ML-r2SCAN gives K2RbLa3Sc30Pt14 in Amm2, no. 38 a DOS at E_F of 0.83 per eV per atom.
ML-r2SCAN gives Na3Sb2 in R-3m, no. 166 a DOS at E_F of 0.357 per eV per atom.